Properties predicted by machine learning for possibly hypothetical materials (not calculations)

Formula	Space group	Functional	Result
OsRe4C	Pmm2	ML-r²SCAN	ε″ (interband, 1.5 eV) 23.2
AlYHgTe4	P21/m	ML-r²SCAN+rVV10	ΔE to next CB 0.38 eV
Pd6Sn5Ca	P2/m	ML-r²SCAN	elastic constant C13 82 GPa
Na2Ba3Mg3Ca2B6N12	P-1	ML-HSE	estimated band gap with SOC 3.62 eV